Predictions of a model fitted to DFT for possibly hypothetical materials (not calculations).

[ML-r2SCAN+rVV10] protactinium plutonium bromide PaPuBr5 (P21/m, No. 11) (remark: without LO-TO splitting): highest-frequency Γ mode without LO–TO splitting = 185 cm-1
[ML-r2SCAN+rVV10] Al2CuNi3Sn2Se8 (P21/c) (remark: without LO-TO splitting): highest-frequency Γ mode without LO–TO splitting = 393 cm-1
[ML-r2SCAN] Cu3Y8LiP4O8 (P1, No. 1) (remark: without LO-TO splitting): highest-frequency Γ mode without LO–TO splitting = 583 cm-1
[ML-r2SCAN+U] calcium magnesium iron oxide Ca2MgFe2O5 (P21/c, No. 14) (remark: without LO-TO splitting): highest-frequency Γ mode without LO–TO splitting = 605 cm-1
[ML-r2SCAN] LiInCo2Rh2O8 (Pmmm) (remark: without LO-TO splitting): highest-frequency Γ mode without LO–TO splitting = 690 cm-1
[ML-r2SCAN+U] FeH2As2O7 (C2/c, No. 15) (remark: without LO-TO splitting): highest-frequency Γ mode without LO–TO splitting = 2973 cm-1
[ML-r2SCAN] scandium molybdenum nitride ScMo2N3 (Fdd2, No. 43) (remark: without LO-TO splitting): highest-frequency Γ mode without LO–TO splitting = 663 cm-1
[ML-r2SCAN+rVV10] SeO (P212121) (remark: without LO-TO splitting): highest-frequency Γ mode without LO–TO splitting = 746 cm-1
[ML-HSE06] Pb2KP5O15 (Pc, No. 7) (remark: without LO-TO splitting): highest-frequency Γ mode without LO–TO splitting = 1310 cm-1
[ML-r2SCAN] lutetium titanium oxide Lu2Ti4O11 (C2/c, No. 15) (remark: without LO-TO splitting): highest-frequency Γ mode without LO–TO splitting = 824 cm-1
[ML-HSE06] TlTc4O8F (P4mm) (remark: without LO-TO splitting): highest-frequency Γ mode without LO–TO splitting = 827 cm-1
[ML-r2SCAN+rVV10] Sr4P2Te (I-42d, No. 122) (remark: without LO-TO splitting): highest-frequency Γ mode without LO–TO splitting = 237 cm-1
[ML-r2SCAN] Mo-Pd compound Mo3Pd (Pm-3n, No. 223) (remark: without LO-TO splitting): highest-frequency Γ mode without LO–TO splitting = 253 cm-1
[ML-PBEsol] BiBa4SbO8 (Cmmm, No. 65) (remark: without LO-TO splitting): highest-frequency Γ mode without LO–TO splitting = 675 cm-1
[ML-r2SCAN] Au2FePt (Fm-3m) (remark: without LO-TO splitting): highest-frequency Γ mode without LO–TO splitting = 179 cm-1
[ML-r2SCAN] yttrium scandium indium selenide YSc2InSe6 (R3, No. 146) (remark: without LO-TO splitting): highest-frequency Γ mode without LO–TO splitting = 262 cm-1
[ML-r2SCAN+U] NiTcSbO7 (P63/m) (remark: without LO-TO splitting): highest-frequency Γ mode without LO–TO splitting = 948 cm-1
[ML-r2SCANh] Zn3Ca15SiS18O2 (C2/m, No. 12) (remark: without LO-TO splitting): highest-frequency Γ mode without LO–TO splitting = 607 cm-1
[ML-r2SCAN] sodium zinc cobalt oxide Na2ZnCoO4 (P4/mbm, No. 127) (remark: without LO-TO splitting): highest-frequency Γ mode without LO–TO splitting = 741 cm-1
[ML-r2SCAN] lithium magnesium zinc arsenide Li5MgZnAs3 (P63mc, No. 186) (remark: without LO-TO splitting): highest-frequency Γ mode without LO–TO splitting = 409 cm-1
[ML-r2SCAN+rVV10] bismuth silver sulfide BiAgS2 (R-3m, No. 166) (remark: without LO-TO splitting): highest-frequency Γ mode without LO–TO splitting = 247 cm-1
[ML-r2SCAN] magnesium manganese germanide MgMnGe4 (I4/mcm, No. 140) (remark: without LO-TO splitting): highest-frequency Γ mode without LO–TO splitting = 301 cm-1
[ML-r2SCAN] barium strontium arsenide Ba2Sr2As3 (I41md, No. 109) (remark: without LO-TO splitting): highest-frequency Γ mode without LO–TO splitting = 203 cm-1
[ML-r2SCAN+U] VUK2Fr2F12 (C2/c, No. 15) (remark: without LO-TO splitting): highest-frequency Γ mode without LO–TO splitting = 573 cm-1
[ML-r2SCAN] Ag14K2I7BrCl28 (P3m1, No. 156) (remark: without LO-TO splitting): highest-frequency Γ mode without LO–TO splitting = 293 cm-1
[ML-r2SCAN] barium indium manganese nitride BaInMnN4 (P21/m, No. 11) (remark: without LO-TO splitting): highest-frequency Γ mode without LO–TO splitting = 976 cm-1
[ML-r2SCANh] C3HfO8 (Cmmm, No. 65) (remark: without LO-TO splitting): highest-frequency Γ mode without LO–TO splitting = 1787 cm-1
[ML-HSEsol] barium magnesium zinc sulfide BaMg2Zn2S3 (P-43m, No. 215) (remark: without LO-TO splitting): highest-frequency Γ mode without LO–TO splitting = 362 cm-1
[ML-r2SCAN] yttrium silver gallium sulfide YAg2GaS4 (P2/m, No. 10) (remark: without LO-TO splitting): highest-frequency Γ mode without LO–TO splitting = 324 cm-1
[ML-r2SCAN+U] strontium iron iridium oxide Sr3FeIrO6 (C2/c, No. 15) (remark: without LO-TO splitting): highest-frequency Γ mode without LO–TO splitting = 643 cm-1
[ML-r2SCAN] Ni2GaSbO6 (R3) (remark: without LO-TO splitting): highest-frequency Γ mode without LO–TO splitting = 700 cm-1
[ML-r2SCAN] KLi6SbO6 (R-3m) (remark: without LO-TO splitting): highest-frequency Γ mode without LO–TO splitting = 685 cm-1